## LiTlSrF6 in No. 64
ML-r2SCAN results
high-frequency dielectric constant ε_∞ (r2SCAN): 2.41

## Rb2Ga2Bi2P4O16(OH)2 in No. 2
ML-r2SCAN results
high-frequency dielectric constant ε_∞ (r2SCAN): 3.04

## Cu(HSO4)2 in No. 1
ML-r2SCAN results
high-frequency relative permittivity: 2.82

## Sc2H3V3O9 in Pnma
ML-r2SCAN results
high-frequency dielectric constant ε_∞ (r2SCAN): 5.10

## BaAg2O2 in No. 141
ML-r2SCAN results
high-frequency dielectric constant ε_∞ (r2SCAN): 5.38

## AlAsS3 in No. 36
ML-r²SCAN and r²SCAN+rVV10 results
high-frequency relative permittivity: 8.2

## Tl20Te8IBr3 in No. 75
ML-r2SCAN results
high-frequency relative permittivity: 12.9

## Ca3N2 in C2/m
ML-r2SCAN results
high-frequency dielectric constant ε_∞ (r2SCAN): 5.68

## MoSe2S5 in C2/c
ML-r²SCAN and r²SCAN+rVV10 results
high-frequency relative permittivity: 7.24

## SnW2O8 in No. 13
ML-HSE06 results
high-frequency relative permittivity: 4.15

## sinoite (Si2ON2)
ML-r2SCAN results
high-frequency relative permittivity: 3.19

## Li4HfTe4 in I-42m
ML-r2SCAN results
high-frequency relative permittivity: 4.66

## AlSi2C2N in No. 36
ML-r2SCAN results
high-frequency dielectric constant ε_∞ (r2SCAN): 5.74

## Cd2Ge2AsP3 in No. 5
ML-HSE06 results
high-frequency relative permittivity: 10.5

## Ba2GeTe4 in Ama2
ML-HSE06 results
high-frequency relative permittivity: 6.56

## Al4Ge3O12 in No. 12
ML-r2SCAN results
high-frequency dielectric constant ε_∞ (r2SCAN): 3.28

## AgSnInCl6 in No. 163
ML-r²SCAN+U and HSE06 results
high-frequency relative permittivity: 3.75

## Ca3Hf2O7 in Ima2
ML-r2SCAN results
high-frequency dielectric constant ε_∞ (r2SCAN): 3.80

## SrCaF4 in No. 110
ML-r2SCAN results
high-frequency relative permittivity: 2.18

## Mg4ZnC10O25 in Cmme
ML-LDA results
high-frequency relative permittivity: 2.56

## FrAl(SO4)2 in P63/mmc
ML-r2SCAN results
high-frequency relative permittivity: 2.38

## Ca16LaCu7O24 in No. 12
ML-HSE06 results
high-frequency relative permittivity: 4.17

## CsAg2PSe3S in No. 40
ML-r2SCAN results
high-frequency dielectric constant ε_∞ (r2SCAN): 5.51

## Zn3Mn2O5 in No. 36
ML-r2SCAN results
high-frequency dielectric constant ε_∞ (r2SCAN): 4.60

## Na2PtSe2 in Immm
ML-r2SCAN results
high-frequency dielectric constant ε_∞ (r2SCAN): 6.54

## Ca2LaHf3Sc3O14 in No. 206
ML-HSE06 results
high-frequency relative permittivity: 3.92

## InAl(YO3)2 in R-3
ML-r2SCAN results
high-frequency dielectric constant ε_∞ (r2SCAN): 4.03

## ZnFe2O4 in No. 227
ML-r²SCAN+U and HSE06 results
high-frequency relative permittivity: 4.78

## AlGeTe3 in R-3
ML-HSE06 results
high-frequency relative permittivity: 10.0

## Rb2SiAs2 in No. 72
ML-r²SCAN and r²SCAN+rVV10 results
high-frequency relative permittivity: 5.53

## La4Sn5Si4O22 in C2/m
ML-r²SCAN+U and PBEsol+U results
high-frequency relative permittivity: 4.04

## NaAgCdS2 in P3m1
ML-r2SCAN results
high-frequency relative permittivity: 5.98